- Pb2PoO6(110) surface (space group P-1, #2): ML-DFT-r2SCAN ionization potential (IP) 6.6 eV
- NiZn7Mg24Te32(0001) surface (space group R3m, #160): ML-r2SCAN+rVV10 ionization potential (IP) 5.3 eV
- Zn2SiS2 (space group Pmn21), (120) surface: ML-r2SCAN+rVV10 ionization potential (IP) 5.3 eV
- HfTl2S5(001) surface (space group Pnma, #62): ML-DFT-r2SCAN ionization potential (IP) 5.2 eV